Estimated by a model fitted to DFT

Compound; Functional; Remark; Work of separation [J/m²]
orthorhombic PtSi(100) on tetragonal FePd(101); ML-r2SCAN+rVV10; -; 3.2
orthorhombic NiSi(001) on rhombohedral RbLaO₂(101̄4); ML-r2SCAN+rVV10; this method failed a lab check: work of separation; 1.3
Im-3m K(110) on Fm-3m Pt(100); ML-r2SCAN+rVV10; -; 1.8
cubic Mo₃Ga(100) on orthorhombic LiB₃O₅(100); ML-r2SCAN+rVV10; this method failed a lab check: work of separation; 1.2